# A fitted model's guesses for possibly hypothetical materials (not calculations)

Calculations on Cs2Ga3OP3 [P321] with ML-HSE06 yield a predicted band gap of 1.96 eV.
With ML-r²SCAN, we obtain for Li and Ti on each other's sites in Li2Pt2Ti2O9 [P-1] (charge: 0) an E_f (close antisite pair) of 1.09 eV.
Calculations on Ge-site Sn in Ag2CdGeSe4 [I-42m] with ML-r2SCAN+rVV10 with HSE06 band edges (remark: further charges may be stable) yield a charge-state transition level (1−/0) referenced to the VBM of 1.21 eV.
With ML-r²SCAN, we obtain for Mg3MoN4 [C2/m] an ε(0) of 12.1.
Calculations on the (011) surface of Ca2Y3Ru5Pt4Rh7 [P21/c] with ML-r²SCAN yield a vacuum work function of 3.69 eV.
With ML-r2SCAN with HSE06's shift, we obtain for amorphous SrHfAlSiOx (Sr:Hf:Al:Si = 49:42:6:3) (remark: a learned potential made the glass; this method failed a lab check) a predicted Tauc gap of 5.31 eV.
With ML-r²SCAN, we obtain for Rb2PdSe16 (110) [P-4b2] an ionization energy of 4.76 eV.
Calculations on amorphous germanium zirconium hafnium oxide (Ge0.62Zr0.24Hf0.14O2) with ML-r2SCAN+rVV10 (remark: a learned potential made the glass) yield an E_form of -2.44 eV atom⁻¹.